Compound, Space group, Functional, Plasma frequency [eV]
ErRhPtAl2, I-4m2, ML-DFT-r2SCAN, 5.05
CuTaNbS4, Cmcm, ML-r2SCAN+rVV10, 2.41
VNiAs2, P-3m1, ML-DFT-r2SCAN, 3.36
MgVFe4, Fmmm, ML-DFT-r2SCAN, 3.54
Hf2Mg2Mn3Al2Si8, P3m1, ML-DFT-r2SCAN, 2.15
Rh4Pt2Al5, P2/m, ML-DFT-r2SCAN, 4.22
LaAsS, Immm, ML-DFT-r2SCAN, 1.72
La2Al4NiPt, P4/mbm, ML-DFT-r2SCAN, 3.25
Ge4Au5, I4/mcm, ML-DFT-r2SCAN, 4.60
Li2Tl, Cmcm, ML-DFT-r2SCAN, 5.63
Sr3PtSn3, C2/m, ML-DFT-r2SCAN, 2.63
CoNb4Se8, P6_3/mmc, ML-DFT-r2SCAN, 1.49
Hf3PdAl2, Cmmm, ML-DFT-r2SCAN, 3.35
NaCuMo2N4, R-3m, ML-r2SCAN+rVV10, 2.35
Sr2Ti3Ge, Cm, ML-DFT-r2SCAN, 1.41
MgIr2In2, P-3m1, ML-DFT-r2SCAN, 5.15
Sr2MnSbO4, P-3m1, ML-r2SCAN+U, 2.98
MgNi5Zn2, Fmm2, ML-DFT-r2SCAN, 4.20
Ti2Cr2GaC3, P6_3/mmc, ML-DFT-r2SCAN, 2.00
Al2HfN3, Cmc2_1, ML-DFT-r2SCAN, 2.61
CaSn2As2In, P-42m, ML-DFT-r2SCAN, 3.78
V3Mn2Al, P4/mmm, ML-DFT-r2SCAN, 3.17
Ca2BiO2, I4/mmm, ML-DFT-r2SCAN, 5.18
La3Al2Cu3, Cmcm, ML-DFT-r2SCAN, 2.52
Zr3LaAl8, R3m, ML-DFT-r2SCAN, 2.35
Ag3Ir3Os10, P2_12_12, ML-DFT-r2SCAN, 3.91
TiTa2Au, P4mm, ML-DFT-r2SCAN, 4.61
Zr8GaSb2, C2/m, ML-DFT-r2SCAN, 2.18
Hf16Al3In4Cu, P4/mmm, ML-DFT-r2SCAN, 2.71
Nb2Pd9Cu, P4/mmm, ML-DFT-r2SCAN, 2.79
Al4Sn9As8Rh3, Immm, ML-r2SCAN+rVV10, 2.40
Ba4AuAg5, P4/mmm, ML-DFT-r2SCAN, 3.98